A fitted model's guesses (not simulated directly).

At the ML-r²SCAN+rVV10 level, Mg4HgTe5 (P3m1) shows a predicted electronic band gap of 1.1 eV. According to ML-r2SCAN, the (10-11) facet of Ca<sub>2</sub>SiAs<sub>2</sub>PbO<sub>10</sub> (R-3m) has a VBM depth below vacuum of 5.9 eV. At the ML-r2SCAN level, intermetallic LaGa<sub>3</sub>Al (I4mm) shows a bulk modulus B of 73 GPa. At the ML-r²SCAN+rVV10 level, amorphous 59.7MgO·29.8SnO<sub>2</sub>·10.5Ga<sub>2</sub>O<sub>3</sub> (remark: a learned potential made the glass) shows a ΔE<sub>form</sub> of -2.3 eV atom⁻¹.